Estimates from a network trained on simulations for real and hypothetical materials

Crystal & Space group & Method & Remark & Result \\
\hline
ScMg2Au4Al & R-3m & ML-r²SCAN & - & shear modulus G 29.9 GPa \\
GaSb/InSb heterojunction on InAs(001) & - & ML-HSE06 + SOC & this method failed a lab check & conduction band lineup (InSb measured from GaSb) -0.17 eV \\